According to ML-r²SCAN+rVV10, Ba3O13Pt4Sr2 in P4/mmm has a bulk modulus B of 143 GPa.